Neural-network predictions for materials that may not exist (not calculations):

ML-r2SCAN run on Hf2Ta6Mn3NbSi3C4 in No. 38 finished: predicted Eg = 0.00 eV
ML-r2SCAN run on In7Ta in No. 225 finished: predicted Eg = 0.00 eV
ML-r2SCAN run on Y2AuZn3Al4 in No. 115 finished: predicted Eg = 0.00 eV
ML-r2SCAN run on RhPtAl in No. 189 finished: predicted Eg = 0.00 eV
ML-r2SCAN run on Na3CaAc2O6 in No. 12 finished: predicted Eg = 0.00 eV
ML-r2SCAN+rVV10 run on Rb2PbLa6SnTe6 in No. 225 finished: predicted Eg = 0.00 eV
ML-r2SCAN run on Y5Sn2Te2 in Cmce finished: predicted Eg = 0.00 eV
ML-r2SCAN run on YGe2Au6 in No. 12 finished: predicted Eg = 0.00 eV
ML-r2SCAN+rVV10 run on Cs2Sc3CuO2 in No. 99 finished: predicted Eg = 0.00 eV
ML-r2SCAN run on Ca2Ir2Ga in Immm finished: predicted Eg = 0.00 eV
ML-r2SCAN run on NdGd3Ge4O14 in R-3m (remark: 4f levels left out) finished: predicted Eg = 3.77 eV
ML-r2SCAN run on Ba2V2Si6GeRu3 in P-1 finished: predicted Eg = 0.00 eV
ML-r2SCAN+U run on Ti7BiAs7WO24 in No. 2 finished: predicted Eg = 0.74 eV
ML-r2SCAN+rVV10 run on NbAl32SnO9 in Ima2 finished: predicted Eg = 0.00 eV
ML-r2SCAN+rVV10 run on Sr2Ga6Sn2Au4Se9 in P4/n finished: predicted Eg = 0.98 eV
ML-r2SCAN run on ScZr2Bi in No. 123 finished: predicted Eg = 0.00 eV